The point defect Ru_La in Bi1 Cu2 La1 O2 Se2 (No. 99) (at the chemical potential limit most favorable to the defect) was studied in ML-r2SCAN with HSE06 band edges (remark: further charges may be stable), where its formation energy with Fermi level in mid gap equals 2.41 eV.

Within ML-DFT-r2SCAN, CaGe on AlSb(110) is found to have an interface energy of -0.05 J/m².

Within ML-r2SCAN+rVV10 with HSE06 band edges, the Tl(10-10)/monolayer PtSe2 contact (remark: this method failed a lab check) is found to have an electron barrier of 0.62 eV.

Within ML-DFT-PBEsol, Ir3 Se4 (12-31) (No. 176) is found to have a surface energy of 0.68 J/m2.

Within ML-DFT-r2SCAN, Ag3 Mn1 Ni1 Se7 (No. 63) is found to have an estimated band gap of 0.00 eV.

Ba4 La1 S5 (No. 139) was studied in ML-r2SCAN+rVV10, where its estimated band gap equals 0.00 eV.

Within ML-DFT-r2SCAN, the point defect V_B^0 in magnesium heptaboride (No. 74) (under boron-rich conditions) is found to have a defect formation energy of 3.77 eV.

S vacancy in AgGa2AsS2 (I-4m2) (in the growth that favours it most) was studied in ML-r2SCAN with HSE06 band edges (remark: further charges may be stable), where its formation energy with Fermi level in mid gap equals 1.51 eV.

Within ML-DFT-r2SCAN, the point defect V_Sr^0 in Ga1 Si1 Sr2 (No. 11) (under strontium-rich conditions) is found to have a defect formation energy of 2.37 eV.

Nb3 O24 P6 Ru1 (No. 5) was studied in ML-DFT-HSE06, where its estimated band gap equals 2.27 eV.

Mo1 Nb3 Sc1 (No. 8) was studied in ML-DFT-r2SCAN, where its energy of formation equals 0.03 eV/atom.

Mn3Rh2Sr3 (Imm2) was studied in ML-DFT-r2SCAN, where its shear modulus equals 22.7 GPa.

Ac1 Hf2 N3 (No. 71) was studied in ML-DFT-r2SCAN, where its phonon-limited resistivity at 300 K equals 33.2 μΩ cm.

Ga1 Sn2 (No. 12) was studied in ML-DFT-r2SCAN, where its estimated band gap equals 0.00 eV.

Within ML-DFT-r2SCAN, Ga2 Si2 Y3 (No. 12) is found to have a plasma frequency of 3.24 eV.

Within ML-DFT-r2SCAN, the (151) surface of Sc4AgS2 (Cmcm) is found to have a surface energy of 1.12 J/m2.

Al6 La1 Li6 (No. 71) was studied in ML-DFT-r2SCAN, where its shear modulus equals 43.0 GPa.

Bi3 Mn2 O14 Sb3 (11-20) (No. 166) (from the bulk band edges) was studied in ML-DFT-HSE06, where its ionization energy equals 5.16 eV.

Within ML-DFT-r2SCAN, NbNi3 on ZnS(110) is found to have an interface energy of 1.21 J/m².

the YGe(001)/LiTaO3(11-20) interface was studied in ML-r2SCAN+rVV10 (remark: this method failed a lab check), where its work of separation equals 1.54 J/m².

Within ML-r2SCAN+rVV10 with HSE06 band edges, Fe(110) on SrO-ended SrTiO3(001) (cubic perovskite structure) is found to have an electron barrier of 0.27 eV.

Within ML-DFT-r2SCAN, As4 Gd3 Ni2 Pt2 (No. 6) is found to have an energy of formation of -1.08 eV/atom.

Within ML-r2SCAN, quasi-harmonic to first order, Ba3Eu3SnPd3O14 (P63) is found to have a mean linear thermal expansion at 300 K by r2SCAN of 10.0 10⁻⁶/K.

The (01-12) surface of AgAu3S2 (R-3m) was studied in ML-r2SCAN+rVV10, where its ionization energy equals 5.92 eV.